{"compound": "amorphous Si72Mg22B6 oxynitride with 24% N", "method": "ML-r2SCAN+rVV10", "remark": "a learned potential made the glass", "energy of formation ΔEf [eV per atom]": -2.44}
{"compound": "amorphous Ca59C8N13H20 (mass density 2.523 g cm⁻³)", "method": "ML-r2SCAN+rVV10", "remark": "a learned potential made the glass", "energy of formation ΔEf [eV per atom]": -0.39}
{"compound": "amorphous (Ta2O5)0.243(HfO2)0.403(Y2O3)0.146(TiO2)0.208", "method": "ML-r2SCAN+rVV10", "remark": "a learned potential made the glass", "energy of formation ΔEf [eV per atom]": -3.46}
{"compound": "amorphous Si73W14Sr13 oxide", "method": "ML-r2SCAN+rVV10", "remark": "a learned potential made the glass", "energy of formation ΔEf [eV per atom]": -2.88}
{"compound": "amorphous Hf36Zr34Al30 oxide", "method": "ML-r2SCAN+rVV10", "remark": "a learned potential made the glass", "energy of formation ΔEf [eV per atom]": -3.57}
{"compound": "amorphous Ti42Se41S17", "method": "ML-r2SCAN+rVV10", "remark": "a learned potential made the glass", "energy of formation ΔEf [eV per atom]": -1.17}
{"compound": "amorphous (HfO2)0.52(MgO)0.41(GeO2)0.07", "method": "ML-r2SCAN+rVV10", "remark": "a learned potential made the glass", "energy of formation ΔEf [eV per atom]": -3.33}
{"compound": "amorphous Hf9Se69S22", "method": "ML-r2SCAN+rVV10", "remark": "a learned potential made the glass", "energy of formation ΔEf [eV per atom]": -0.16}
{"compound": "amorphous (HfO2)0.72(WO3)0.17(ZrO2)0.11", "method": "ML-r2SCAN+rVV10", "remark": "a learned potential made the glass", "energy of formation ΔEf [eV per atom]": -3.38}
{"compound": "amorphous (ZrO2)0.628(TiO2)0.325(Y2O3)0.047", "method": "ML-r2SCAN+rVV10", "remark": "a learned potential made the glass", "energy of formation ΔEf [eV per atom]": -3.59}
{"compound": "amorphous Nb52Si7Sb22Se19", "method": "ML-r2SCAN+rVV10", "remark": "a learned potential made the glass", "energy of formation ΔEf [eV per atom]": -0.35}
{"compound": "amorphous Ta65Nb9Si5H21 (mass density 2.623 g cm⁻³)", "method": "ML-r2SCAN+rVV10", "remark": "a learned potential made the glass", "energy of formation ΔEf [eV per atom]": 0.17}
{"compound": "amorphous Si48N41O11 at 2.595 g/cm³", "method": "ML-r2SCAN+rVV10", "remark": "a learned potential made the glass", "energy of formation ΔEf [eV per atom]": -1.14}
{"compound": "amorphous (Ta2O5)0.77(In2O3)0.23", "method": "ML-r2SCAN+rVV10", "remark": "a learned potential made the glass", "energy of formation ΔEf [eV per atom]": -2.83}
{"compound": "amorphous (ZrO2)0.429(Ta2O5)0.195(HfO2)0.273(Lu2O3)0.104", "method": "ML-r2SCAN+rVV10", "remark": "a learned potential made the glass", "energy of formation ΔEf [eV per atom]": -3.50}
{"compound": "amorphous (Al2O3)0.351(BaO)0.324(ZrO2)0.203(GeO2)0.122", "method": "ML-r2SCAN+rVV10", "remark": "a learned potential made the glass", "energy of formation ΔEf [eV per atom]": -3.17}
{"compound": "amorphous Ga58P21Cu21", "method": "ML-r2SCAN", "remark": "a learned potential made the glass", "energy of formation ΔEf [eV per atom]": 0.00}
{"compound": "amorphous B79N4H17 (at.%, mass density 2.274 g cm⁻³)", "method": "ML-r2SCAN+rVV10", "remark": "a learned potential made the glass", "energy of formation ΔEf [eV per atom]": 0.10}
{"compound": "amorphous Ta69As3Se28", "method": "ML-r2SCAN+rVV10", "remark": "a learned potential made the glass", "energy of formation ΔEf [eV per atom]": -0.31}
{"compound": "amorphous Ge35S14Se18Al33", "method": "ML-r2SCAN+rVV10", "remark": "a learned potential made the glass", "energy of formation ΔEf [eV per atom]": -0.47}
{"compound": "amorphous (SiO2)0.857(Ta2O5)0.126(Sc2O3)0.017", "method": "ML-r2SCAN+rVV10", "remark": "a learned potential made the glass", "energy of formation ΔEf [eV per atom]": -2.98}
{"compound": "amorphous Ga80In10Zn8Al2 oxide", "method": "ML-r2SCAN+rVV10", "remark": "a learned potential made the glass", "energy of formation ΔEf [eV per atom]": -1.98}
{"compound": "amorphous B21H79 (at.%, mass density 3.020 g cm⁻³)", "method": "ML-r2SCAN+rVV10", "remark": "a learned potential made the glass", "energy of formation ΔEf [eV per atom]": -0.04}
{"compound": "amorphous (SiO2)0.78(Al2O3)0.128(B2O3)0.091", "method": "ML-r2SCAN+rVV10", "remark": "a learned potential made the glass", "energy of formation ΔEf [eV per atom]": -2.93}
{"compound": "amorphous Co79Ta21 oxide", "method": "ML-r2SCAN+rVV10", "remark": "a learned potential made the glass", "energy of formation ΔEf [eV per atom]": -2.08}
{"compound": "amorphous Y36Cu34Si16Ba14 oxide", "method": "ML-r2SCAN+rVV10", "remark": "a learned potential made the glass", "energy of formation ΔEf [eV per atom]": -2.93}
{"compound": "amorphous As21Te79", "method": "ML-r2SCAN+rVV10", "remark": "a learned potential made the glass", "energy of formation ΔEf [eV per atom]": 0.13}
{"compound": "amorphous (HfO2)0.693(Y2O3)0.203(Al2O3)0.105", "method": "ML-r2SCAN+rVV10", "remark": "a learned potential made the glass", "energy of formation ΔEf [eV per atom]": -3.71}
{"compound": "amorphous (HfO2)0.864(Sc2O3)0.136", "method": "ML-r2SCAN+rVV10", "remark": "a learned potential made the glass", "energy of formation ΔEf [eV per atom]": -3.76}
{"compound": "amorphous (Al2O3)0.91(La2O3)0.09", "method": "ML-r2SCAN+rVV10", "remark": "a learned potential made the glass", "energy of formation ΔEf [eV per atom]": -3.29}
{"compound": "amorphous Si0.81Al0.14Ca0.05O0.901N0.653", "method": "ML-r2SCAN+rVV10", "remark": "a learned potential made the glass", "energy of formation ΔEf [eV per atom]": -2.14}
{"compound": "amorphous Hf46Sc35Nb19 oxide", "method": "ML-r2SCAN+rVV10", "remark": "a learned potential made the glass", "energy of formation ΔEf [eV per atom]": -3.58}